ML-DFT (r2SCAN) gives rhombohedral CaTi2O2N2 (R3c) a zero-point energy (ZPE) of 70.5 meV per atom. ML-DFT (r2SCAN) gives Ca2FeH6 (Fm-3m) a zero-point energy (ZPE) of 149 meV per atom. ML-DFT (r2SCAN) predicts that monoclinic SrCaSiO4 (P2_1/c) has a zero-point energy (ZPE) of 73.4 meV per atom. ML-r2SCAN+U gives orthorhombic TlNi14FeO16 (Pmmm) a zero-point energy (ZPE) of 60.3 meV per atom.